Approximate values from a learned model for known or invented materials (not first-principles results)

- Cs2SrPu2O7 (I4/mmm): ML-r2SCAN r2SCAN electronic dielectric constant 4.52
- cubic La₂Te₃ (Ia3̄): ML-r2SCAN electronic contribution to the dielectric constant 7.15
- YGaSeS (P-6m2): ML-HSE06 electronic contribution to the dielectric constant 7.64
- orthorhombic ScAsS₃ (Pnma): ML-r²SCAN and r²SCAN+rVV10 electronic contribution to the dielectric constant 7.72